compound & space group & method & estimated bandgap energy [eV] \\
\hline
CaTa2Se6 & #200 & ML-HSE06 & 0.30 \\
AlZn2B3Te2Se6 & #13 & ML-GW (G₀W₀@r²SCAN) & 2.92 \\
ZrUI4Cl2 & #15 & ML-HSE06 & 0.90 \\
Ba4TeSeI2 & #10 & ML-HSE06 & 0.00 \\